Estimates, from a fitted model

For each compound: ML-estimated bandgap [electron volts]; ML-estimated linear thermal expansion coefficient [10⁻⁶/K]; ML-estimated bulk modulus [GPa]
Sn0.96In0.04S: 1.09 15.2 32.8
Sr2P4Te3S18: 2.26 17.9 21.8
BaLiRe3O12: 3.88 20.8 31.0
Ba2SiSe4: 3.00 16.7 32.3
NaK5N6SCl2Au4: 2.39 30.9 26.3
Tl3NbS4: 2.19 23.1 23.5
Fm-3m Ca0.95Sr0.05O: 6.75 13.0 112
Sc0.5Fe0.5CuCa0.03O2: 2.08 6.6 143
Br7HK2Te: 2.41 39.4 12.6
LaCd2H7Pd: 1.71 19.3 48.6
R3 LiNb0.22Ta0.78O3: 4.17 12.6 131
Bi3In2Cs3Se4S5: 1.59 19.4 25.2
V0.5Nb0.5S2: 0.63 12.0 54
In0.9552Al0.0398Se0.995B0.01: 1.31 11.2 32.1
InGdCa2S5: 2.66 12.6 62
SnBeCaS4: 2.65 11.5 42.8
BeSe0.96S0.04: 3.91 7.6 89
NiSr2O3: 2.01 12.8 111
Se0.94C0.06: 2.06 29.9 14.2
Mg0.08Cd0.92S: 2.60 4.0 60
Nd0.7La0.3H9Se2O12: 5.25 22.6 30.1
Ca2.5Sr0.5P2: 2.04 14.8 45.1
Ge0.5Pb0.5Se0.9S0.1: 0.97 14.3 37.0
Al2In7P9: 1.94 4.8 74
P4/mnc Rb2GeBr6: 2.41 39.4 13.6
Zr0.85Se0.15S2: 1.81 10.9 47.9
Ir6Si32S21: 1.76 7.0 112
KB15: 0.58 8.4 163
TlZn2InS4: 2.52 9.9 43.7
Ia-3d Eu3Yb5O12: 4.39 7.9 142
As2S2.15Se0.85: 2.14 25.6 14.7
Ga5Al4SbN8: 2.70 4.4 168